A fitted model's guesses for materials that may not exist (not first-principles results).

Compound & Symmetry & Theory & Spin polarization ratio at the Fermi energy (absolute value) [%] \\
\hline
Ir₂AgZn₃ & Cmmm & ML-DFT-r2SCAN & 3.0 \\